{"formula": "MgBe4Ga2Si2N8", "sg": "P2/c", "xc": "ML-r2SCAN", "single-crystal elastic constant C44 [GPa]": 136}
{"formula": "Pd3Ti4V2", "sg": "C2/m", "xc": "ML-r2SCAN", "incompressibility K [GPa]": 149}